Estimates, from a fitted model

ML-estimated specific resistance [μΩ cm]:
Fe23B50 | 80
Sb0.98O0.02 | 62
ZrTe2.94Se0.06 | 140
NdGa2Sb2 | 63
CCe | 110
Ti4SnF3 | 150
LaCeB3Rh | 90
PrAl1.65Si0.35 | 80
Mo2As3P | 120
Ni11Zn8 | 11
GdSiRh3 | 110
Eu2Cu6As5 | 76
Al6Dy | 22